Predictions of a model fitted to DFT for possibly hypothetical materials (not simulated directly):

## Rb4Ni3F10 (space group I4/mmm)
ML-r²SCAN+U results
remark: without LO-TO splitting
highest phonon wavenumber at q = 0 (without LO–TO splitting): 446 1/cm

## Mg4Pd3Ta (space group I4/mmm), (112) surface
an ML model of the study of adsorption in HSE06 (starting from r²SCAN+rVV10's structures) results
energy of sulfur adsorption with the Heyd–Scuseria–Ernzerhof (HSE06) functional: -2.78 eV

## (0001) Lu3Zr5Ti2In10 surface (space group P-6m2)
ML-r²SCAN results
F adsorption energy (r2SCAN): -2.90 eV

## ScTi2Co9 (space group R-3m)
ML-r²SCAN results
E_form: -0.16 eV per atom

## Mn3AlCo8Ge4 (space group R3m)
ML-GGA-PBEsol results
ρ(300 K): 17.9 μΩ cm

## R-3m RbYS2(0001) on Fm-3m NaBr(100)
ML-r²SCAN+rVV10 with HSE06 band edges results
valence band offset ΔEv (positive if lower in NaBr): 4.30 eV

## film of YRh2 on SiGe(001)
ML-r²SCAN results
interface energy: -0.42 J m⁻²

## AgCd2GaSe4 (space group I-42m), In at the Cd position (InCd)
ML-HSE results
remark: further charges may be stable
charge-state transition level (+1/0) referenced to the VBM: 1.44 eV

## MgAu on AlGaN2(000-1)
ML-r²SCAN with HSE06 band edges results
remark: this method failed a lab check
n-SBH: 2.10 eV

## AuBiCo2 (space group C2/m)
ML-r²SCAN+rVV10 results
Drude plasma energy ħΩ_p: 4.56 eV

## AgPb3Ca4 (space group Pm), neutral vacant Pb site (VPb), Pb-rich
ML-r²SCAN+rVV10 results
formation energy E_f: 1.41 eV

## RbBr·2H2O (space group Pmc21)
ML-r²SCAN+rVV10 results
CBM effective mass: 0.43 m_e

## CaBi2O6 (space group P-31m)
ML-r²SCAN results
high-frequency dielectric constant: 4.28

## a-Ga0.8Nd0.2O1.5/4H-SiC insulator-semiconductor interface
ML-r²SCAN with hybrid band edges results
remark: a learned potential made the glass; this method failed a lab check; 4f levels left out
conduction band offset ΔEc (positive if lower in 4H-SiC): -0.59 eV

## In0.375Al0.3125Ga0.3125Sb/In0.9375Al0.0625As on GaSb(001)
ML-HSE06 + spin-orbit coupling results
remark: this method failed a lab check
conduction band offset ΔEc (positive if lower in In0.375Al0.3125Ga0.3125Sb): -1.04 eV

## interface of InxGa1−xAs (x = 0.6875) with AlxGa1−xSb (x = 0.625) on InAs(110)
ML-HSE06 + spin-orbit coupling results
remark: this method failed a lab check
conduction band offset ΔEc (positive if lower in In0.6875Ga0.3125As): 1.38 eV

## LaBiZnO4 (space group P21/c), neutral vacant La site (VLa), La-rich
ML-r²SCAN+rVV10 results
formation energy E_f: 12.26 eV

## amorphous Zr61Si30Al9 oxynitride with 21% N
ML-r²SCAN+rVV10 results
remark: a learned potential made the glass
mass density (ρ): 4.51 g/cm3

## CuNi2Ge4O12 (space group P-1)
ML-r²SCAN+U results
valence-band hole effective mass: 7.3 m_e

## La3Ru7Ag2 (space group R-3m)
ML-r²SCAN results
Drude plasma energy ħΩ_p: 2.88 eV

## Na(110)–YOF(0001) interface
ML-r²SCAN+rVV10 with HSE06 band edges results
n-SBH: 1.27 eV

## MgSi(VO4)2 (space group C2/m)
ML-r²SCAN results
E_form: -2.70 eV per atom

## Ba4ZnO5 (space group I4/m), pair of Zn_Ba and Ba_Zn antisite defects, charge: 0
ML-r²SCAN results
formation energy of a close antisite pair: 2.23 eV

## La2GeTe4 (space group C2/m)
ML-r²SCAN+rVV10 results
E_form: -1.23 eV per atom

## cubic Rb3AuO(110) on a monoclinic Gd3BiO3(20-1) substrate
ML-r²SCAN+rVV10 with HSE06 band edges results
remark: 4f levels left out
valence band offset ΔEv (positive if lower in Gd3BiO3): -1.83 eV

## GaAs0.5625Sb0.4375/In0.1875Al0.0625Ga0.75As0.375P0.625 on GaAs(001)
ML-HSE06 + spin-orbit coupling results
remark: this method failed a lab check
conduction band offset ΔEc (positive if lower in GaAs0.5625Sb0.4375): 0.07 eV

## (1 0 -1) Na2CuTiO4 surface (space group P2/c)
ML-r²SCAN+U results
ionization potential (IP): 4.65 eV

## Ba(ClO3)2·H2O (space group C2/c), F at the O position (FO)
ML-HSE results
remark: further charges may be stable
charge-state transition level (+1/0) referenced to the VBM: 3.02 eV

## Mg2AsO4Br (space group Pbcm)
ML-r²SCAN results
r2SCAN-calculated ε_inf: 3.00

## Sc4Rh5Al (space group R-3m)
ML-r²SCAN results
modulus of elasticity in shear: 71 GPa

## amorphous Ti43Si39Yb10La8 oxynitride with 20% N
an ML model of a learned potential results
mass density (ρ): 3.98 g/cm3

## W(110)–BaO-ended BaZrO3(001) interface
ML-r²SCAN+rVV10 with HSE06 band edges results
n-SBH: 0.88 eV